Rough figures, taken from calculations and perturbed at random.

For a lithium–hydrogen defect pair (Li_Al–H_i) in 2H-AlN, the transition level above valence band (0/-1) expected from approximate PBE0 is 1.24 eV.
The approximate HSE06 number for the binding energy (positive if they attract) (v_Ga(-2) + v_P(-1) → v_Ga–v_P(-3)) of a gallium–phosphorus divacancy (V_Ga–V_P) in zinc blende GaP (#216) (remark: v_Ga can rearrange into a lower defect; v_P can rearrange into a lower defect) is 1.5 eV.
Property: segregation energy (from the interior of Si); system: the Si0.75Ge0.25/Si(001) heterojunction with Ga on an interfacial Ge or Si site (incorporated dose: 1.69x10^14 at/cm2) (remark: the alloy is an ordered stand-in); approximate r2SCAN value: about -0.11 eV.
In approximate HSE06 + spin-orbit coupling, the electron barrier from the first layer into the second associated with the InxGa1−xP (x = 0.4375)/InxAl1−xP (x = 0.625) heterojunction, (110) orientation, at the in-plane lattice constant of GaAs is about -0.12 eV.
Property: binding energy (positive if they attract) (between neutral defects); system: a selenium–silicon defect pair (Se_As–Si_As) in zinc blende AsGa (#216); approximate HSE06 value: 1.38 eV.
Note on Cl on O's site next to interstitial H in monoclinic ZrO2 (P21/c) (remark: at or just beyond a band edge in HSE06): transition level below conduction band (-1/-2) with approximate HSE06 is about 0.20 eV.
When antimony (01-12)/1L titanium trisulfide is treated with approximate r2SCAN+rVV10, the unrelaxed work of separation is about 0.64 J/m².
The table lists the approximate HSE06 + spin-orbit coupling shift of the electron barrier for C substituting for Si in atomic layer 2 of the interface between amorphous Ti0.50Si0.50 and Si (site 3, coordinated by 1 Ti and 4 Si, sample 4) as about 0.09 eV.
For interstitial sodium (Na_i) diffusion in zinc blende CdTe (#216, +1 charge state), the approximate HSE06 migration barrier (in all three dimensions) is about 0.5 eV.
Question: For F in an interfacial interstitial site of the Ge-on-Si(110) heterostructure (incorporated dose: 1.59x10^14 at/cm2), what is the energy relative to the main interface site (as an interstitial, in the interface) in approximate HSE06? Answer: about 0.0 eV.
The short answer is that the approximate HSE06 binding energy (positive if they attract) (between neutral defects) for an aluminum–hydrogen defect pair (Al_Sc–H_i) in C-type O3Sc2 is 0.0 eV.
